Learned estimates of DFT results for materials that may not exist:

Formula & Space group & Case & Theory & Remark & Result \\
\hline
ScPt3 on Si(001) & - & - & ML-r2SCAN with HSE06 band edges & this method failed a lab check & n-type SBH 0.52 eV \\
In2SiS3 & P21/m & (10-1) facet & ML-r²SCAN & - & E_vac − E_VBM 4.92 eV \\
CsFS2 & I-42d & F–Cs exchange defect, charge: 0 & ML-r²SCAN & - & close anti-site pair energy 2.72 eV \\
Ba6PdPt2Au & R3 & platinum vacancy (V_Pt) diffusion, path: the easiest & ML-r2SCAN on a learned potential's paths & - & activation barrier for hopping 1.53 eV \\
stannite Ag2CdSnS4 & - & germanium-for-tin substitution & ML-HSE06 & further charges may be stable & (0/+1) charge transition level above the VBM 0.01 eV \\
Ta(110) contact to 1L-BiOBr & - & - & ML-r2SCAN+rVV10 & - & ideal work of separation (unrelaxed) 0.65 J/m2 \\
Sr8Ga8S5O15 & P-1 & - & ML-r²SCAN & - & static relative permittivity 11.7 \\
Mn3Fe11Ge3C & P63mc & - & ML-PBEsol & - & resistivity ρ at 300 K 85 uOhm cm \\
Ca4Fe3SbO11 & P-1 & - & ML-r2SCAN+U & - & bulk modulus K 155 GPa \\
Ba5Sb4 & Cmce & oxygen-for-antimony substitution & ML-r2SCAN+rVV10 with HSE06 band edges & further charges may be stable & (−1/0) charge transition level above the VBM 0.36 eV \\
bilayer Nb3SeCl7 & - & - & ML-r2SCAN+rVV10 & this method failed a lab check & ideal work of separation 0.240 J/m2 \\
BP(110) contacted by LaPd5 & - & - & ML-r²SCAN & - & interfacial energy 0.87 J/m2 \\